Machine-learning estimates, not calculations

Task: estimate the ML-predicted r²SCAN+rVV10 result for L21 Co₂FeSi(110) on a monoclinic Pb₂O₃(100) substrate (remark: this method failed a lab check: work of separation).
Answer: work of separation 2.25 J/m²